Machine-learning estimates, not calculations

1. m-hafnium dioxide, Y-Li pair (Y_Hf–Li_Hf): ML-predicted DFT-HSE06 (remark: shallow levels aren't counted) transition level above valence band (0/-1) 1.09 eV
2. MgO (Fm-3m), Ga on Mg's site next to Y on Mg's site: estimated DFT-HSE06 (remark: shallow levels aren't counted) transition level above valence band (+2/0) 5.13 eV
3. molybdenite (molybdenum(IV) sulfide) (P6_3/mmc), Ti-B pair (Ti_Mo–B_Mo): surrogate DFT-HSE06 binding energy (positive if they attract) (Fermi level at the conduction band's bottom) -1.47 eV
4. wurtzite gallium(III) nitride, O-Be pair (O_i–Be_Ga): ML-predicted DFT-HSE06 binding energy (positive if they attract) (Be_Ga(0) + O_i(+1) → Be_Ga–O_i(+1)) 1.66 eV
5. zinc-blende SiGe (F-43m), B on Si's site next to interstitial Ni, an ordered alloy: ML-predicted DFT-HSE06 binding energy (positive if they attract) (B_Si(-1) + Ni_i(+1) → B_Si–Ni_i(0)) 0.52 eV
6. wurtzite aluminium nitride, Re-Hf pair (Re_Al–Hf_Al): estimated DFT-HSE06 binding energy (positive if they attract) (Hf_Al(+1) + Re_Al(0) → Hf_Al–Re_Al(+1)) 0.44 eV
7. monoclinic zirconium oxide (P2_1/c), Cd-Ca pair (Cd_Zr–Ca_Zr): ML-predicted DFT-HSE06 (remark: shallow levels aren't counted) transition level above valence band (-2/-4) 2.02 eV
8. rhombohedral lanthanum aluminum oxide, Zn-Cu pair (Zn_La–Cu_La): ML-predicted DFT-HSE06 binding energy (positive if they attract) (Cu_La(0) + Zn_La(0) → Cu_La–Zn_La(0)) 0.73 eV